Estimates, from a fitted model

Each compound, then its ML-estimated workfunction [eV]
FeNi₂ [Cmce] 4.73
BiInTeSe2 5.26
FeGd₃ 3.06
Ca₀.₁₅Pr₀.₈₅B₆ 2.77
Zr₀.₉₄Hf₀.₀₆C₀.₈₇ 3.68
Te₂Y 4.88
Sr2Ca8Zn3Se10S3 4.19
Cs3LaF6 3.41
AuF 5.65
AuBiClF₃ 5.62
PbSi₀.₉₉Sb₁.₀₁Se₄ 5.26
Ni₀.₇₅Cr₀.₂₅Se₂ 5.16
Ba3Mg3Ag6Se3F11 4.85
CeP₃ 3.96
InMn₂NaTe₄ 4.67
BiLi₃S₃ 4.53